| Compound | Theory | Remark | Static dielectric constant |
|---|---|---|---|
| melt-quenched amorphous titanium tellurium oxide (Ti0.81Te0.19O2) | ML-DFT-r2SCAN | a learned potential made the glass | 28.5 |
| melt-quenched amorphous Ge–Te–Se (18 at.% Ge, 27 at.% Te and 55 at.% Se) | ML-DFT-r2SCAN | a learned potential made the glass | 12.6 |
| amorphous Nb78Ti17Se5 oxide | ML-DFT-r2SCAN | a learned potential made the glass | 24.8 |
| melt-quenched amorphous Ge–Sb–Se (26 at.% Ge, 27 at.% Sb and 47 at.% Se) | ML-DFT-r2SCAN | a learned potential made the glass | 23.5 |
| melt-quenched amorphous silicon titanium oxide (Si0.72Ti0.28O2) | ML-DFT-r2SCAN | a learned potential made the glass | 5.88 |
| amorphous Hf56Al26La18 oxide | ML-DFT-r2SCAN | a learned potential made the glass | 17.8 |
| melt-quenched amorphous SnGeSiWOx (Sn:Ge:Si:W = 74:14:7:5) | ML-DFT-r2SCAN | a learned potential made the glass | 13.1 |
| melt-quenched amorphous SrHfAlSiOx (Sr:Hf:Al:Si = 45:26:17:12) | ML-DFT-r2SCAN | a learned potential made the glass | 12.2 |